Estimates, from a fitted model

Columns: ML-estimated melting temperature [K]; ML-estimated bulk modulus [gigapascals]; ML-estimated shear modulus [gigapascals]; ML-estimated Debye temperature [K]
AlBr₃O₅P₂: 700 17.2 13 241
Ca₀.₉La₀.₁Ga₂: 1300 55 39 330
KHoO₂: 2200 86 56 400
PtBr₂: 680 18.6 9 123
RbMgBr₃ (#194): 810 17.0 8 157
Zn3SeO6: 1300 96 35 367
EuAu (#221): 1400 47.7 20 149
ClO: 160 6.7 4.2 151